# A fitted model's guesses for known or invented materials

[ML-r2SCANh] NaBiNiTeO₆ in P2₁: estimated Eg^dir = 3.88 eV
[ML-HSE06] Sr₂CaTeO₆ in I4/m: estimated Eg^dir = 5.47 eV